FePd6In [P4/mmm] / ML-DFT (PBEsol) / room-temperature resistivity: 12 uOhm cm
Tm5Te3 [I4/mmm] / ML-DFT (r2SCAN) / room-temperature resistivity: 65 uOhm cm
Pd2Ni3InMg6 [Cmcm] / ML-DFT (PBEsol) / room-temperature resistivity: 9 uOhm cm
Ta2Cr2Ca2Ba3O5 [I4/mmm] / ML-DFT (PBEsol) / room-temperature resistivity: 46 uOhm cm
Hf3B3Mo3As2Rh5 [Cmmm] / ML-DFT (r2SCAN) / room-temperature resistivity: 56 uOhm cm
V2MoCr8 [C2/m] / ML-DFT (r2SCAN) / room-temperature resistivity: 20 uOhm cm
Te2CoSb6 [P-31m] / ML-DFT (r2SCAN) / room-temperature resistivity: 55 uOhm cm
vanadium diboride [P6/mmm] / ML-DFT (PBEsol) / room-temperature resistivity: 7 uOhm cm
Nb5Ti2Ca3Si12C4 [P-3] / ML-DFT (PBEsol) / room-temperature resistivity: 50 uOhm cm
V4Al3Sc [Pm-3m] / ML-DFT (r2SCAN) / room-temperature resistivity: 63 uOhm cm
Al6RhBa [P4/mmm] / ML-DFT (r2SCAN) / room-temperature resistivity: 18 uOhm cm
Pt5Ga3C2 [Cmcm] / ML-DFT (PBEsol) / room-temperature resistivity: 46 uOhm cm
NiFe3Zr2La62 [Fm-3m] / ML-DFT (PBEsol) / room-temperature resistivity: 166 uOhm cm
In2RuSc2 [Cm] / ML-DFT (r2SCAN) / room-temperature resistivity: 42 uOhm cm
GaBa9Sb2O3 [P3m1] / ML-DFT (PBEsol) / room-temperature resistivity: 149 uOhm cm
MgZn [P4/mmm] / ML-DFT (r2SCAN) / room-temperature resistivity: 5 uOhm cm
trivanadium silicide [Pm-3m] / ML-DFT (PBEsol) / room-temperature resistivity: 66 uOhm cm
HgIrB [Fdd2] / ML-DFT (r2SCAN) / room-temperature resistivity: 37 uOhm cm
AgPd3 [P4/mmm] / ML-DFT (r2SCAN) / room-temperature resistivity: 7 uOhm cm
Al2Ba [Fd-3m] / ML-DFT (r2SCAN) / room-temperature resistivity: 33 uOhm cm
Cu2As [P4/nmm] / ML-DFT (r2SCAN) / room-temperature resistivity: 14 uOhm cm
ScMg [Pm-3m] / ML-DFT (r2SCAN) / room-temperature resistivity: 23 uOhm cm
Mg4In5 [Cmmm] / ML-DFT (PBEsol) / room-temperature resistivity: 9 uOhm cm
Cr7RhN16 [P-6m2] / ML-DFT (r2SCAN) / room-temperature resistivity: 36 uOhm cm